Surrogate-model predictions for real and hypothetical materials:

With ML-r²SCAN, we obtain for LaGaSi₄Au₁₂ in P3m1, no. 156 an estimated band-gap energy of 0.00 eV.

Calculations on the (001) face of In₅BSe₄ in I4/m, no. 87 with ML-r²SCAN yield an E_vac − EF of 4.16 eV.